| Compound | Space group | System | Functional | Lattice thermal diffusivity [mm²/s] |
|---|---|---|---|---|
| P₂SSe₄ | #8 | at 300 K | ML-DFT (r2SCAN) | 0.77 |
| potassium tetratitanate | #12 | at 300 K | ML-DFT (r2SCAN) | 1.14 |
| CuLiS₃Si | #136 | at 300 K | ML-r²SCAN+rVV10 | 2.13 |
| Ga₂InNbO₆ | #15 | at 300 K | ML-r²SCAN+U | 0.93 |
| Sm2ZnTiO6 | P21/c | at 300 K | ML-DFT (r2SCAN) | 1.39 |
| Cu₂Mg₇O₄₆W₇Zn₁₄Zr | #5 | at 300 K | ML-DFT (r2SCAN) | 0.99 |
| GeMg₂S₄ | #121 | at 300 K | ML-DFT (r2SCAN) | 4.5 |
| K3ZnCl5 | I4/mcm | at 300 K | ML-r²SCAN+rVV10 | 0.386 |
| RbLiTlI3 | P21/m | at 300 K | ML-r²SCAN+rVV10 | 0.333 |
| CaKO₈ReW | #88 | at 300 K | ML-DFT (r2SCAN) | 0.54 |
| KSnIO6 | P6322 | at 300 K | ML-DFT (r2SCAN) | 2.95 |
| Lu₂OS₂ | #14 | at 300 K | ML-DFT (r2SCAN) | 1.85 |
| Ba₆C₂FeN₇ | #18 | at 300 K | ML-DFT (r2SCAN) | 0.59 |
| ordered Sn₀.₂₅Ge₀.₂₅Si₀.₅ | #122 | at 300 K | ML-DFT (r2SCAN) | 39.2 |
| Al3Cr4TiO12 | R-3 | at 300 K | ML-DFT (r2SCAN) | 7.8 |
| InAl7N8 | Cm | at 300 K | ML-DFT (r2SCAN) | 37.6 |